Estimated by a model fitted to DFT

With ML-estimated r2SCAN, we obtain for the 0 state of Pd_Ge + V_Ge complex in Ge (Fd-3m) (diamond-cubic) a rate-limiting migration barrier of 0.87 eV.